KPrTe<sub>2</sub> [Fd-3m, no. 227], (100) face / ML-r2SCAN+rVV10 / mean in-plane tensile surface stress: 0.3 N/m